Calculated results with some random noise added

{"compound": "HfO2", "space_group": "Pca21", "system": "lanthanum hopping via vacancies, polar orthorhombic, on Hf's site, paired with a vacancy of Hf, charge -5", "method": "approximate r2SCAN", "remark": "The r2SCAN search in 96 sites also met a path whose top is at only about 2.7 eV", "migration enthalpy (within the (0 1 0) plane) [eV]": 3.02}